Output of a DFT surrogate for known or invented materials (not first-principles results).

* non-crystalline Si0.71Ta0.16Mg0.13O1.95: ML-hybrid DFT (HSE06) (remark: a learned potential made the glass) predicted band gap (tail states included) 5.05 eV
* ScPd2Ga/GaSb(001): ML-r2SCAN with HSE06 band edges (remark: this method failed a lab check) Schottky barrier to the conduction band 0.22 eV
* ZnSc2O4 in Fd-3m, no. 227, oxygen interstitial: ML-hybrid DFT (HSE06) (remark: further charges may be stable) E(0/+) - E_VBM 0.96 eV
* MgGeTe2 in R-3m, no. 166, gallium at the germanium position, Δμ at the growth limit of lowest defect ΔHf: ML-r2SCAN+rVV10 with HSE06 band edges (remark: further charges may be stable) E_form (EF at midgap) 0.31 eV
* GaP(110) (F-43m)/SnO2(110) (P4_2/mnm) stack, coincidence cell 2: ML-r2SCAN+rVV10 with HSE06 band edges band offset VBM(GaP) − VBM(SnO2) 2.39 eV
* V3C in P2_1, no. 4: ML-DFT (r2SCAN) predicted VBM–CBM gap 0.00 eV
* BaAu2O4 in I4_1/a, no. 88, carbon at the oxygen position: ML-r2SCAN with HSE06 band edges (remark: further charges may be stable) E(-/0) - E_VBM 2.27 eV
* monolayer antimonene supported on Pt3Sn(111): ML-r2SCAN+rVV10 with HSE06 band edges (remark: this method failed a lab check) Schottky barrier to the conduction band 0.82 eV
* (112)-oriented LuCuNb4 surface in Cmcm, no. 63: ML-RPBE RPBE adsorption energy of H -0.89 eV
* Sc2SiO5 in Cmcm, no. 63: ML-DFT (r2SCAN) static dielectric constant 11.8
* monolayer Bi2Se3 supported on Y(10-10): ML-r2SCAN+rVV10 unrelaxed work of separation W_sep 5.86 J/m2
* Nb2S9 in P-1, no. 2, fluorine at the sulfur position: ML-r2SCAN+rVV10 with HSE06 band edges (remark: further charges may be stable) E(-/0) - E_VBM 0.60 eV
* LuPd(110) (Pm-3m)/GaF3(10-14) (R-3c): ML-r2SCAN+rVV10 with HSE06 band edges (remark: this method failed a lab check) Schottky barrier to the conduction band 0.94 eV
* Rb4ZrSe4 in Pnn2, no. 34: ML-GW (G₀W₀@r2SCAN) predicted VBM–CBM gap 4.42 eV
* La0.5Y0.5ScO3/PbTiO3 on LaGa0.75Sc0.25O3(001): an ML model of a dielectric-dependent hybrid with spin–orbit coupling (remark: this method failed a lab check) band offset CBM(PbTiO3) − CBM(La0.5Y0.5ScO3) -2.84 eV
* crystalline MoRu on amorphous Al2O3: ML-DFT (r2SCAN) (remark: a learned potential made the glass; this method failed a lab check) eWF 4.44 eV